Learned estimates of DFT results for possibly hypothetical materials (not first-principles results):

Formula & Space group & Case & Theory & Remark & Result \\
\hline
glassy Ca–Si–Al–O (14.4 at.% Ca, 14 at.% Si, 11.6 at.% Al and 59.9 at.% O) & - & - & ML-DFT (r2SCAN) & a learned potential made the glass & static dielectric constant 8.3 \\
AlGaAs$_{2}$(100) [P$\bar{4}$m2] [zincblende (110)] on top of GeTe(11$\bar{2}$0) [R3m] & - & - & ML-r2SCAN+rVV10 with HSE06 band edges & - & valence offset (film less substrate) -0.65 eV \\
triclinic CoSbTe$_{4}$Ir$_{3}$S$_{4}$ & P1 & - & ML-r2SCAN+rVV10 & - & bulk modulus 109 GPa \\
single-layer GeSe in contact with Mo(111) & - & - & ML-r2SCAN+rVV10 & - & unrelaxed work of separation 4.47 J/m² \\
tetragonal Mn$_{2}$PdPt$_{3}$ & P4/mmm & - & ML-DFT (r2SCAN) & - & plasma frequency 4.70 eV \\
trigonal In$_{3}$Ga$_{3}$CuO$_{12}$ & P3 & V$_{\mathrm{O}}$[0] center, O-rich chemical potentials & ML-DFT (r2SCAN) & - & defect formation energy 0.15 eV \\
trigonal Co$_{5}$Te$_{8}$(11$\bar{2}$2) slab & P$\bar{3}$m1 & - & ML-DFT (r2SCAN) & - & work function 4.81 eV \\
monoclinic Mo$_{5}$H$_{8}$ON$_{2}$F$_{4}$(111) slab & C2/c & - & ML-r2SCAN+rVV10 & - & ionization potential 4.16 eV \\
rhombohedral CsLiGa$_{2}$H$_{8}$ & R$\bar{3}$ & - & ML-DFT (r2SCAN) & without LO-TO splitting & top optical phonon 1868 cm⁻¹ \\
Cmcm CaTi2O4(021) on R-3 ZnGeO3(0001) & - & - & ML-r2SCAN+rVV10 with HSE06 band edges & this method failed a lab check & electron barrier -0.02 eV \\
SnS(100) [Pnma]/Nb$_{3}$Au(110) [Pm$\bar{3}$n] & - & - & ML-r2SCAN+rVV10 & this method failed a lab check & work of separation 2.88 J/m² \\
ReO & P-6m2 & (10-10) surface & ML-DFT (r2SCAN) & - & surface energy 1.36 J/m² \\
ScTa2CrCo3Rh & P4/mmm & - & ML-DFT (r2SCAN) & - & plasma frequency 2.94 eV \\
Nb(110) [Im$\bar{3}$m]/WN(10$\bar{1}$0) [P$\bar{6}$m2] & - & - & ML-r2SCAN+rVV10 & this method failed a lab check & work of separation 4.20 J/m² \\
amorphous La$_{0.87}$Zr$_{0.13}$ & - & - & ML-DFT (r2SCAN) & a learned potential made the glass & density 6.16 g/cm³ \\
amorphous Ga$_{0.14}$Ge$_{0.16}$As$_{0.2}$S$_{0.5}$ & - & - & ML-hybrid DFT (HSE06) & a learned potential made the glass & predicted gap without tail states 2.34 eV \\
monoclinic Mn$_{5}$Cr$_{10}$Te$_{24}$ & C2/m & - & ML-r2SCAN+rVV10 & - & energy of formation -0.46 eV per atom \\
Be on N-terminated diamond(001) & - & - & ML-DFT (r2SCAN) & - & interface energy 1.78 J/m² \\
GaAs(110) [F$\bar{4}$3m] on top of PbO$_{2}$(100) [P4$_{2}$/mnm] & - & - & ML-r2SCAN+rVV10 with HSE06 band edges & - & valence offset (film less substrate) 1.68 eV \\
Pb(111) deposited on Pd$_{2}$Si(10$\bar{1}$1) (Fe2P structure) & - & - & ML-r2SCAN+rVV10 & this method failed a lab check & work of separation 1.58 J/m² \\
P63/mmc Cr2AlC(0001) on Imma Zn2SnO4(001) [spinel (100)] & - & - & ML-r2SCAN+rVV10 & this method failed a lab check & work of separation 2.80 J/m² \\
orthorhombic Ag$_{5}$Rh$_{6}$Cu & Immm & - & ML-DFT (r2SCAN) & - & predicted band gap 0.00 eV \\
Ca$_{0.5}$Pb$_{0.5}$Zr$_{0.25}$Ti$_{0.75}$O$_{3}$/SrTiO$_{3}$ heterojunction grown on SrSnO$_{3}$(001) & - & - & an ML model of a dielectric-dependent hybrid with spin–orbit coupling & this method failed a lab check & electron barrier from the first layer into the second 0.00 eV \\
C24H26F14N4Si & C2/m & - & ML-hybrid DFT (HSE06) & - & predicted band gap 4.38 eV \\